Properties predicted by machine learning (not calculations):

With ML-r2SCAN+rVV10, we obtain for Ba2NiBiN in P4/mmm an estimated E_gap of 0.00 eV.